Machine-learning estimates for materials that may not exist:

When the (001) surface plane of K2Cd3GeAs4 [P4122, no. 91] is calculated with ML-r2SCAN meta-GGA, the surface energy per unit area is 0.3 J/m².

We ran ML-GGA-PBEsol on the (211) surface of YO [Fm-3m] and found that its surface energy per unit area is 1.2 J/m².

When the (42-3) surface plane of Co4PtS8 [C2/m, no. 12] is calculated with ML-r2SCAN meta-GGA, the surface energy per unit area is 0.7 J/m².

When the (10-10) surface plane of MnRuIrGe [P63/mmc, no. 194] is calculated with ML-r2SCAN meta-GGA, the surface energy per unit area is 1.8 J/m².